Estimated by a model fitted to DFT

We ran surrogate r²SCAN+rVV10 on a film of trigonal selenium(10-10) on half-Heusler lithium zinc nitride (110) and found that its work of separation is 0.76 J/m². When a film of orthorhombic platinum silicide (100) on pyrite-type palladium diarsenide (100) is calculated with surrogate r²SCAN+rVV10, the work of separation is 2.15 J/m². When a film of tetragonal titanium aluminide (101) on orthorhombic V6Si5(110) is calculated with surrogate r²SCAN+rVV10, the work of separation is 3.76 J/m². When a film of hexagonal hafnium diboride (10-11) on NaCl-type neodymium monosulfide (100) is calculated with surrogate r²SCAN+rVV10, the work of separation is 1.68 J/m². We ran surrogate r²SCAN+rVV10 on Cmcm YSi(111) on P63/mmc PtSn(10-10) and found that its work of separation is 1.7 J/m². We ran surrogate r²SCAN+rVV10 on a film of Pu2C3-type yttrium sesquicarbide (110) on Chevrel-phase Mo3Te4(01-12) and found that its work of separation is 1.75 J/m². We ran surrogate r²SCAN+rVV10 on a film of cubic YMg(110) on orthorhombic cobalt monoboride (210) and found that its work of separation is 3.41 J/m². When Ru(0001) on Cu2O(111) (cuprite structure) is calculated with surrogate r²SCAN+rVV10 (remark: this method failed a lab check: a work of adhesion's change between two substrates), the work of separation is 2.41 J/m².